Estimates for ideal, clean interfaces

GaP(110) [F$\bar{4}$3m]/Cu$_{2}$SnS$_{3}$(010) [Cc] junction by ML-r2SCAN+rVV10 -> work of interfacial separation 1.73 J/m²
P6/mmm TiB2(10-11) on Fm-3m LiF(100) by ML-r2SCAN+rVV10 (remark: this method failed a lab check: work of separation) -> work of interfacial separation 0.72 J/m²
CoSi$_{2}$(111) [Fm$\bar{3}$m]/YAg(111) [Pm$\bar{3}$m] junction by ML-r2SCAN+rVV10 -> work of interfacial separation 2.78 J/m²
Mg(0001) [P6$_{3}$/mmc]/B$_{13}$C$_{2}$(01$\bar{1}$2) [R$\bar{3}$m] junction by ML-r2SCAN+rVV10 -> work of interfacial separation 2.74 J/m²
Mo(110) in contact with ZrSi$_{2}$(001) (C49 type) by ML-r2SCAN+rVV10 (remark: this method has passed no lab check, and failed one on pairs that react) -> work of separation (WoS) 4.02 J/m²
Ta$_{2}$C(01$\bar{1}$1) [P$\bar{3}$m1]/Mg(10$\bar{1}$0) [P6$_{3}$/mmc] junction by ML-r2SCAN+rVV10 -> work of interfacial separation 2.59 J/m²
P4/nmm LaOF(001) on Pa-3 RuTe2(100) by ML-r2SCAN+rVV10 -> work of interfacial separation 0.7 J/m²
Sn(110) [I4$_{1}$/amd]/SrAg$_{5}$(10$\bar{1}$0) [P6/mmm] junction by ML-r2SCAN+rVV10 -> work of interfacial separation 1.61 J/m²
Pb(111) in contact with HfGeO$_{4}$(001) (scheelite type) by ML-r2SCAN+rVV10 (remark: this method failed a lab check: a work of adhesion's change between two substrates) -> work of separation (WoS) 0.47 J/m²
ZrSi(001) [Cmcm]/Ca$_{4}$P$_{2}$O(101) [I4/mmm] junction by ML-r2SCAN+rVV10 (remark: this method failed a lab check: work of separation) -> work of interfacial separation 1.23 J/m²
Mo$_{3}$Te$_{4}$(10$\bar{1}$1) [R$\bar{3}$]/ZrC(100) [Fm$\bar{3}$m] junction by ML-r2SCAN+rVV10 -> work of interfacial separation 0.78 J/m²
Fm-3m ZrN(100) on P63/mmc Ti2GaC(10-10) by ML-r2SCAN+rVV10 -> work of interfacial separation 1.44 J/m²
Na(110) in contact with Ta$_{2}$C(01$\bar{1}$2) (anti-CdI2 type) by ML-r2SCAN+rVV10 (remark: this method has passed no lab check, and failed one on pairs that react) -> work of separation (WoS) 1.36 J/m²
LiZnN(110) [F$\bar{4}$3m]/MgTa$_{2}$O$_{6}$(100) [P4$_{2}$/mnm] junction by ML-r2SCAN+rVV10 -> work of interfacial separation 0.75 J/m²
Fm-3m ThP(100) on Fd-3m Co3O4(100) by ML-r2SCAN+rVV10 (remark: this method failed a lab check: work of separation) -> work of interfacial separation 4.62 J/m²
HoHg(110) [Pm$\bar{3}$m]/Pd$_{5}$B$_{2}$(100) [C2/c] junction by ML-r2SCAN+rVV10 -> work of interfacial separation 3.29 J/m²
Ti$_{2}$C(111) [Fd$\bar{3}$m]/PtTe(0001) [R$\bar{3}$m] junction by ML-r2SCAN+rVV10 -> work of interfacial separation 2.83 J/m²
I41/amd ZrSiO4(110) on R-3m CuGaO2(01-12) by ML-r2SCAN+rVV10 -> work of interfacial separation 0.91 J/m²
P63/mmc Ho(10-10) on Pm-3n V3Sb(100) by ML-r2SCAN+rVV10 -> work of interfacial separation 3.06 J/m²
PdHg(101) [P4/mmm]/Ni$_{2}$In$_{3}$(01$\bar{1}$1) [P$\bar{3}$m1] junction by ML-r2SCAN+rVV10 -> work of interfacial separation 1.9 J/m²
HfMo$_{2}$(110) [Fd$\bar{3}$m]/ZrSi$_{2}$(021) [Cmcm] junction by ML-r2SCAN+rVV10 -> work of interfacial separation 3.86 J/m²
YNi$_{2}$(110) [Fd$\bar{3}$m]/NbGa$_{3}$(101) [I4/mmm] junction by ML-r2SCAN+rVV10 -> work of interfacial separation 3.7 J/m²
TiW(110) [Fd$\bar{3}$m] [bcc (110)]/Ta(110) [Im$\bar{3}$m] junction by ML-r2SCAN+rVV10 -> work of interfacial separation 5.77 J/m²
Pm-3m CoGa(110) on Fm-3m Ir(110) by ML-r2SCAN+rVV10 -> work of interfacial separation 4.86 J/m²
Ga(100) [Cmce]/Te$_{2}$O$_{5}$(100) [P2$_{1}$] junction by ML-r2SCAN+rVV10 (remark: this method failed a lab check: work of separation) -> work of interfacial separation 2.36 J/m²
PbTi$_{3}$O$_{7}$(001) [P2$_{1}$/m]/K$_{2}$Se$_{3}$(110) [Cmc2$_{1}$] junction by ML-r2SCAN+rVV10 -> work of interfacial separation 0.66 J/m²
MoSi$_{2}$(110) [I4/mmm]/Bi$_{2}$O$_{2}$Se(101) [I4/mmm] junction by ML-r2SCAN+rVV10 (remark: this method failed a lab check: work of separation) -> work of interfacial separation 0.92 J/m²
Mn$_{5}$Ge$_{3}$(10$\bar{1}$0) [P6$_{3}$/mcm]/LaZn(100) [Pm$\bar{3}$m] junction by ML-r2SCAN+rVV10 -> work of interfacial separation 2.51 J/m²
AlF$_{3}$(01$\bar{1}$2) [R$\bar{3}$c]/ZnAl$_{2}$S$_{4}$(100) [Fd$\bar{3}$m] junction by ML-r2SCAN+rVV10 -> work of interfacial separation 1.28 J/m²
Ce(111) in contact with LaOBr(001) (matlockite type) by ML-r2SCAN+rVV10 (remark: this method failed a lab check: a work of adhesion's change between two substrates) -> work of separation (WoS) 0.67 J/m²
V$_{3}$Ge(111) [Pm$\bar{3}$n]/Ga(001) [Cmce] junction by ML-r2SCAN+rVV10 -> work of interfacial separation 3.5 J/m²
ZrN(100) [Fm$\bar{3}$m]/Bi(01$\bar{1}$2) [R$\bar{3}$m] junction by ML-r2SCAN+rVV10 -> work of interfacial separation 1.29 J/m²